| crystal | space group | case | functional | remark | result |
|---|---|---|---|---|---|
| LaCu5Si3 | Cmcm, orthorhombic | (221) face | ML-r2SCAN | - | WF 4.07 eV |
| RhIrZn2 | Cm, monoclinic | - | ML-r2SCAN | - | formation energy per atom -0.29 eV per atom |
| Fm-3m BaF2(111) on I4mm Pb2ZrTiO6(100) [perovskite (110)] | - | - | ML-r2SCAN+rVV10 | this method failed a lab check | interfacial work of separation 1.09 J/m2 |
| Si0.6875Ge0.3125/AlP on Si0.75Ge0.25(001) | - | - | ML-HSE06 + SOC | this method failed a lab check | valence band offset (Si0.6875Ge0.3125 relative to AlP) 0.99 eV |
| La8Zn2AgAu | P4/mmm, tetragonal | - | ML-r2SCAN | - | intraband plasma frequency 3.03 eV |
| Li2Al3Ga2Ru4O16 | Pnma, orthorhombic | - | ML-r2SCAN | - | estimated bandgap energy 0.03 eV |
| Bi0.5La0.5LuO3/PbSnO3 heterojunction grown on SrTiO3(001) | - | - | an ML model of a dielectric-dependent hybrid + SOC | this method failed a lab check | valence band offset (La0.5Bi0.5LuO3 relative to PbSnO3) 0.58 eV |
| Sr8TeP4S | Cm | P and S on each other's sites, charge: 0 | ML-r2SCAN+rVV10 | - | total energy change on exchanging the positions of two nearby atoms 0.12 eV |